Crystal & Symmetry & Case & Theory & Remark & Result \\
\hline
fcc Ag(111) on tetragonal BaSe3(100) & - & - & ML-r2SCAN+rVV10 with HSE06 band edges & this method failed a lab check & n-type barrier height 0.67 eV \\
Ag2ZrAl & Fm-3m & - & ML-OFR2 & - & ΔEf -0.20 eV/atom \\
Ba3Mg3SnPb2S12 & Fdd2 & (310) surface & ML-r2SCAN+rVV10 & - & ionization potential 5.24 eV \\
AlZr on amorphous HfSiO4 & - & - & ML-r²SCAN & a learned potential made the glass & unrelaxed interfacial separation energy per unit area 1.76 J/m² \\
Ti6RhGa2 & P-62m & (Rh_Ga + Ga_Rh) defect complex, charge: 0 & ML-r²SCAN & - & formation energy of a close antisite pair 0.74 eV \\
CaZnV2O7 & P-1 & (101) face, from the bulk band edges & ML-HSE06 & - & ionization potential 8.50 eV \\
fcc Ag(100)/tetragonal Co2B(101) stack & - & - & ML-r2SCAN+rVV10 & this method failed a lab check & ideal work of separation 2.63 J/m² \\
Cu8Pd & I4/mmm & (213) surface & ML-r²SCAN & - & E_surf 1.74 J/m² \\
Sc35FeAs18P18 & P3m1 & - & ML-GGA-PBEsol & - & bulk modulus 95 GPa \\
Y5InTe4 & I4/mmm & - & ML-r2SCAN+rVV10, from the Fermi surface & - & directionally averaged Drude plasma energy 3.46 eV \\
Ga7AlSb8 & F-43m & (100) face & ML-r²SCAN & - & E_surf 0.75 J/m² \\
ZnSc3GdGa4PtO15 & C2/m & - & ML-r²SCAN & - & high-frequency dielectric constant ε∞ 4.37 \\
Sr2Mg3F10 & C2/m & - & ML-r²SCAN & - & shear modulus 38.7 GPa \\
Al0.0625Ga0.9375As/Si0.75Ge0.25 on GaAs(001) & - & - & ML-HSE06 + SOC & this method failed a lab check & ΔEc (Si0.75Ge0.25 relative to Al0.0625Ga0.9375As) -0.47 eV \\
Cs2RbPtO2 & Pnnm & - & ML-r2SCAN+rVV10 & - & average electron effective mass 10.2 m₀ \\
CsLiCdO2 & C2/m & (001) face, from the bulk band edges & ML-r²SCAN & - & ionization potential 2.47 eV \\